Approximate values: calculated results with some random noise added.

For Zn on In's site next to a vacancy of In in bixbyite In2O3 (Ia-3) (remark: the host may rearrange around Zn_In–v_In(0); the host may rearrange around v_In(+1)), the approximate HSE06 Eb for Zn_{In}^-1 + V_{In}^+1 → (Zn_{In}-V_{In})^0 (energy released on pairing) is about 0.9 eV.
With exchange and correlation described by approximate dielectric-dependent hybrid + SOC, the CBM of KTaO3 relative to CaSnO3 for the CaSnO3/KTaO3 heterojunction on Sr0.5Pb0.5TiO3(001) (remark: this method failed a lab check: barrier for electrons) is about -0.38 eV.
For diffusion of the Pd_{Ir}-V_{Ir} complex in Ir (Fm-3m, fcc), approximate r2SCAN gives the highest transition state energy for dopant hopping as about 1.18 eV.
As for In substituting for Al or Ga at the Al0.25Ga0.75N/GaN(0001) interface (2.85×10¹⁴ per cm²), the shift in band alignment of Al0.25Ga0.75N with respect to GaN with approximate HSE06 comes out at -0.1 eV.
